Estimated by a model fitted to DFT

1. Tl (0001)/paratellurite-type TeO2 (101) interface: ML-r²SCAN+rVV10 (remark: this method failed a lab check: a work of adhesion's change between two substrates) work of separation 0.43 J/m^2
2. cubic Ag (111)/cubic GdSb (100) junction: ML-r²SCAN+rVV10 work of separation 1.5 J/m^2